# Surrogate-model predictions for possibly hypothetical materials (not first-principles results)

Ni5GeO4(AlO3)2 (Pmc2_1, no. 26), (120) slab / ML-r2SCAN+U / surface formation energy: 1.5 J/m2